* Mg2P2O7 in P21/c, Mg vacancy, in the growth that favours it most: ML-r2SCAN with HSE06 band edges (remark: further charges may be stable) formation energy with Fermi level in mid gap -0.1 eV
* bilayer MgBr2: ML-r2SCAN+rVV10 (remark: this method failed a lab check) work of separation 0.17 J/m²
* Sb (0001) coating on rutile-type SnO2 (110): ML-r2SCAN+rVV10 with HSE06 band edges electron barrier -0.5 eV
* FeCrBTe glass (atomic ratio Fe:Cr:B:Te = 68:6:8:18): ML-r2SCAN meta-GGA (remark: a learned potential made the glass; the modulus is about 15% above a fully relaxed glass's) Young's modulus 85 GPa
* AlP/GaAs0.3125P0.5Sb0.1875 heterostructure, pseudomorphic on GaAs(001): ML-HSE06 + spin-orbit coupling (remark: this method failed a lab check) electron barrier from the first layer into the second 0.6 eV
* FeSeF7 in P63: ML-r2SCAN+U hole mass 9 m_e
* Sc3SbSe6 in C2, monoclinic: ML-r2SCAN+rVV10 estimated band gap 1.1 eV
* InAlP (68.75% In)/Al0.875Ga0.125As0.3125Sb0.6875 heterostructure, pseudomorphic on GaSb(001): ML-HSE06 + spin-orbit coupling (remark: this method failed a lab check) electron barrier from the first layer into the second 0.5 eV